Rough figures, taken from calculations and perturbed at random

## AlN [P63mc], tungsten migration by the interstitial mechanism, wurtzite, charge +2, unpaired electrons: 2
approximate HSE06 results
activation energy for migration (within the (0 0 1) plane): 2.21 eV

## MoS2, Cl on interstitial sites carrying total charge +1, bulk 2H
approximate r2SCAN results
migration barrier (within the (0 0 1) plane): 0.03 eV

## Si2N2O [Cmc21], Ta interstitial [+2], orthorhombic, unpaired electrons: 3
approximate r2SCAN results
migration barrier (along [0 0 1]): 0.64 eV

## TiO2 [P42/mnm], C migration by the interstitial mechanism, rutile, charge +4
approximate r2SCAN results
migration barrier (along [0 0 1]): 0.6 eV

## CaF2 [Fm-3m], interstitially diffusing Au in charge state +1, fluorite-type
approximate r2SCAN results
energy barrier for diffusion (excluding formation) (in all three dimensions): 1.48 eV

## silicon, Cl on interstitial sites with charge +1
approximate HSE06 results
remark: The program warned of excitonic_instability at the lowest form or on the highest hop, so an electronic state may not be the lowest; At the highest saddle the closed shell isn't the lowest electronic state
rate-limiting migration barrier (in all three dimensions): 2.64 eV

## β-Si3N4, P substituting N and migrating via a N vacancy [+1]
approximate r2SCAN results
remark: At the highest saddle the closed shell isn't the lowest electronic state
activation energy for migration (along [0 0 1]): 5.04 eV

## InP [F-43m], Mg on the In site paired with a In vacancy [-4], zinc-blende
approximate HSE06 results
remark: The guest and the vacancy have formal charges of one sign, so they may repel, and be kept together only by the definition; In r2SCAN a form with the empty site further from the guest, or the host further rearranged, lies up to 0.2 eV below the lowest compact form
hopping barrier for long-range diffusion (in all three dimensions): 1.65 eV